Surrogate-model predictions

Compound & Method & Remark & Result \\
\hline
P-3m1 Ni2In3(01-11) on F-43m AlSb(110) & surrogate r2SCAN+rVV10 & this method failed a lab check: work of separation & ideal work of separation (W_sep) 1.3 J/m2 \\
film of monoclinic MnPS3(001) on rhombohedral Al4C3(0001) & surrogate r2SCAN+rVV10 & - & ideal work of separation (W_sep) 0.5 J/m2 \\
film of hexagonal LiPd(0001) on oP10-CrB4(100) & surrogate r2SCAN+rVV10 & - & ideal work of separation (W_sep) 3.6 J/m2 \\
Fm-3m Ag(110) on Pm-3m NiAl(110) & surrogate r2SCAN+rVV10 & - & ideal work of separation (W_sep) 2.5 J/m2 \\
film of hexagonal Nb2GaC(0001) on D8m V5Si3(101) & surrogate r2SCAN+rVV10 & - & ideal work of separation (W_sep) 4.8 J/m2 \\
TiAl(101) on a BaF2(110) (fluorite type) substrate & surrogate r2SCAN+rVV10 & this method failed a lab check: a work of adhesion's change between two substrates & separation work 0.6 J/m2 \\
film of CrB-type NiB(110) on trigonal ZrTe2(0001) & surrogate r2SCAN+rVV10 & - & ideal work of separation (W_sep) 1.1 J/m2 \\
Pm-3m ScAl3(111) on P63/mmc BaNiO3(10-10) & surrogate r2SCAN+rVV10 & this method failed a lab check: work of separation & ideal work of separation (W_sep) 3.6 J/m2 \\